compound	method	remark	W_sep [J/m^2]
P4_132 Ta3Al2C (110) deposited on P6_3/mmc Dy (0001)	ML-r2SCAN+rVV10	this method failed a lab check	3.3
I4/mcm Ni2B(211) on I4/mmm Sr3Ti2O7(001)	ML-r2SCAN+rVV10	this method failed a lab check	1.3
P63mc AlN(0001)A on P21/m HfS3(001)	ML-r2SCAN+rVV10	this method failed a lab check	1.1
R-3m RbDyS2 (11-20) deposited on I-42d MgGeAs2 (100)	ML-r2SCAN+rVV10	this method failed a lab check	0.8
C2/c Y2SiO5 (10-1) deposited on C2/c Lu2GeO5 (10-1), fit 2	ML-r2SCAN+rVV10	this method failed a lab check	1.6
Pmmn Cu3Sn (021) deposited on Fm-3m Au (111)	ML-r2SCAN+rVV10	this method failed a lab check	2.2
P4/nmm SnO (001) deposited on R-3c GaBO3 (10-11)	ML-r2SCAN+rVV10	this method failed a lab check	0.5
P63/mmc MnSb(10-10) on P21/m MoTe2(001)	ML-r2SCAN+rVV10	this method failed a lab check	0.4
P-4m2 AlInP2 (100) [zincblende (110)] deposited on Pmmn Cu3Al (100)	ML-r2SCAN+rVV10	this method failed a lab check	1.9
P-3m1 BaMg2P2 (0001) deposited on I4/mcm CsN3 (101), fit 2	ML-r2SCAN+rVV10	this method failed a lab check	0.5
P-3m1 MgAl2C2(0001) on I-42d CuAlS2(110)	ML-r2SCAN+rVV10	this method failed a lab check	0.9
Pm-3m CuAu3 (110) deposited on P6_3cm YInO3 (11-20)	ML-r2SCAN+rVV10	this method failed a lab check	1.4